Estimates for ideal, clean interfaces

Crystal; Functional; Remark; Result
rhombohedral PtCoO2(01-12) deposited on orthorhombic BaPd(010); ML-r²SCAN+rVV10; -; work of separation per unit area 1.55 J/m^2
tetragonal K2PtCl4(111) deposited on hexagonal GaN(10-10); ML-r²SCAN+rVV10; -; work of separation per unit area 0.46 J/m^2
hexagonal YbSi2(11-20) deposited on cubic PbS(100); ML-r²SCAN+rVV10; this method failed a lab check: work of separation; work of separation per unit area 0.85 J/m^2
hexagonal Ta2GaC(0001) deposited on monoclinic ZrTe3(10-1); ML-r²SCAN+rVV10; -; work of separation per unit area 2.76 J/m^2
P4/mmm FePt(100) on P21/c Pd7Se2(10-1); ML-r²SCAN+rVV10; -; work of separation per unit area 3.44 J/m^2
orthorhombic KAs(001) deposited on tetragonal SnO2(110); ML-r²SCAN+rVV10; -; work of separation per unit area 1.03 J/m^2
cubic LuMg(100) deposited on cubic TiIr3(110); ML-r²SCAN+rVV10; -; work of separation per unit area 5.58 J/m^2
I41md NbP(101) on Fm-3m K2Te(111); ML-r²SCAN+rVV10; this method failed a lab check: work of separation; work of separation per unit area 0.31 J/m^2
hexagonal Zr(10-10) deposited on tetragonal TaP(101); ML-r²SCAN+rVV10; -; work of separation per unit area 4.32 J/m^2
trigonal V6C5(0001) deposited on monoclinic TiS3(001); ML-r²SCAN+rVV10; this method failed a lab check: work of separation; work of separation per unit area 2.14 J/m^2
hexagonal MnAs(10-10) deposited on orthorhombic RbO(011); ML-r²SCAN+rVV10; this method failed a lab check: work of separation; work of separation per unit area 0.31 J/m^2
W(110) (Im-3m) deposited on monoclinic Ba2TiO4(10-1); ML-r²SCAN+rVV10; this method failed a lab check: work of separation; work of separation per unit area 1.55 J/m^2
I4/m Hf5Te4(110) on Pm-3m MgPd(111); ML-r²SCAN+rVV10; -; work of separation per unit area 1.64 J/m^2
tetragonal Ta5Si3(101) deposited on orthorhombic CaNb2O6(100); ML-r²SCAN+rVV10; this method failed a lab check: work of separation; work of separation per unit area 1.47 J/m^2
I4/m Ti4O5(100) on Im-3m Mo(100); ML-r²SCAN+rVV10; -; work of separation per unit area 3.38 J/m^2
CuAu(101) on Ti-ended Ti2SC(0001) (211 MAX structure); ML-r²SCAN+rVV10; this method has passed no lab check, and failed one on pairs that react; interface separation energy 3.91 J/m^2